# Neural-network predictions (not simulated directly)

InGaN2(010) [Pmc2_1] [wurtzite (10-10)] covered by ZrTe3(001) [P2_1/m] by ML-r²SCAN+rVV10 with HSE06 band edges (remark: this method failed a lab check) -> electron Schottky barrier 0.68 eV